Estimated by a model fitted to DFT

With estimated HSE06, we obtain for a defect pair of an interstitial Cu atom and an interstitial N atom (Cu_{i}–N_{i}) in 4H-SiC (remark: shallow levels aren't counted) an ε(+1/+2) − E_v of 0.35 eV.
With surrogate HSE06, we obtain for a defect pair of Ba at the Hf position and Fe at the Hf position (Ba_{Hf}–Fe_{Hf}) in baddeleyite-type HfO2 a complex binding energy (Ba_{Hf}^{-2} + Fe_{Hf}^{-2} → (Ba_{Hf}-Fe_{Hf})^{-4}, energy released on pairing) of -0.45 eV.